Approximate values from a learned model for known or invented materials (not calculations):

Ni2PdO4 (space group P-1), T = 300 K by ML-r2SCAN → phonon thermal conductivity of the isotopically pure crystal 18 W m-1 K-1